Estimates for ideal, clean interfaces

surrogate r2SCAN+rVV10 gives Im-3m Fe(110) on Cmcm Nb2B3(010) a work of separation of 4.51 J/m².